Machine-learning estimates (not first-principles results)

Calculations on Sr3Ni7Cu2 in R-3m with ML-DFT (r2SCAN) yield a rigidity modulus of 39.8 GPa.
Calculations on H₁₂N₆O₃Ru₄ in #2 with ML-r2SCAN+rVV10 yield a rigidity modulus of 20.9 GPa.
With ML-DFT (r2SCAN), we obtain for PrAl16Tc3W2 in I4/mmm a rigidity modulus of 101 GPa.
With ML-DFT (r2SCAN), we obtain for Ag16Cd7TcSi8Te8Se24 in Cm a rigidity modulus of 14.1 GPa.
Calculations on BeHg₃IrRbS₆ in #2 with ML-r2SCAN+rVV10 yield a rigidity modulus of 16.7 GPa.
Calculations on Al₂CaCu₃ in #63 with ML-DFT (r2SCAN) yield a rigidity modulus of 42.8 GPa.
With ML-DFT (PBEsol), we obtain for CaGa₂O₄ in #62 a rigidity modulus of 94 GPa.
Calculations on Hf₂Ni₂O₈Sn in #12 with ML-r2SCAN+U yield a rigidity modulus of 64 GPa.
With ML-r2SCAN+rVV10, we obtain for HfIn₆O₁₄Sr₃ in #217 a rigidity modulus of 37.0 GPa.
With ML-r2SCAN+rVV10, we obtain for Ca₅LaPt₉ in #157 a rigidity modulus of 50 GPa.
Calculations on FeO₆Pr₂Ti in #14 with ML-r2SCAN+U yield a rigidity modulus of 67 GPa.
Calculations on AuGa₂Nb in #187 with ML-DFT (r2SCAN) yield a rigidity modulus of 52 GPa.
With ML-DFT (r2SCAN), we obtain for CoNbV in #74 a rigidity modulus of 86 GPa.
With ML-r2SCAN+rVV10, we obtain for BaCaSb₄ in #6 a rigidity modulus of 20.4 GPa.
Calculations on O₈Sr₅Y₂ in #63 with ML-r2SCAN+rVV10 yield a rigidity modulus of 56 GPa.
With ML-DFT (r2SCAN), we obtain for H₆IrY in #166 a rigidity modulus of 46.2 GPa.
With ML-DFT (r2SCAN), we obtain for AsBiMn₆ in #1 a rigidity modulus of 29.8 GPa.
With ML-DFT (r2SCAN), we obtain for AgBa₆Pt₂ in #146 a rigidity modulus of 7.2 GPa.
With ML-DFT (r2SCAN), we obtain for Ag4AuIn in Cmmm a rigidity modulus of 23.9 GPa.
Calculations on Ce₂La₃O₁₈PuSr₆ in #148 with ML-DFT (r2SCAN) yield a rigidity modulus of 43.3 GPa.
Calculations on K₂O₆PdRh₂ in #12 with ML-DFT (r2SCAN) yield a rigidity modulus of 45.1 GPa.
Calculations on Co₅Ni in #123 with ML-DFT (r2SCAN) yield a rigidity modulus of 104 GPa.
With ML-DFT (r2SCAN), we obtain for La9Mg6Fe4N13 in I4/mmm a rigidity modulus of 66 GPa.
With ML-DFT (r2SCAN), we obtain for Ca₃LaPd₄ in #47 a rigidity modulus of 23.4 GPa.
Calculations on Te₈Ti₄Zr in #12 with ML-r2SCAN+rVV10 yield a rigidity modulus of 33.4 GPa.
Calculations on GePd₄TiZn₂ in #123 with ML-DFT (PBEsol) yield a rigidity modulus of 36.3 GPa.
Calculations on Sc₂SeSnTe₃ in #160 with ML-DFT (r2SCAN) yield a rigidity modulus of 16.8 GPa.
Calculations on B₃La₃MnNi₁₂Ta₂ in #71 with ML-DFT (r2SCAN) yield a rigidity modulus of 60 GPa.
Calculations on Au₃Mn₄RhW₁₆ in #115 with ML-DFT (r2SCAN) yield a rigidity modulus of 115 GPa.
With ML-r2SCAN+U, we obtain for O₆V₂Zn in #2 a rigidity modulus of 44.4 GPa.
With ML-r2SCAN+rVV10, we obtain for AsGeTaW₃ in #160 a rigidity modulus of 102 GPa.
With ML-DFT (r2SCAN), we obtain for Fe₂HfPd₅ in #139 a rigidity modulus of 71 GPa.